# Properties predicted by machine learning for possibly hypothetical materials (not simulated directly)

orthorhombic Al₃AuBa₂ [Fmmm] was studied in ML-r2SCAN, where its ε″ (interband, 2 eV) equals 7.2.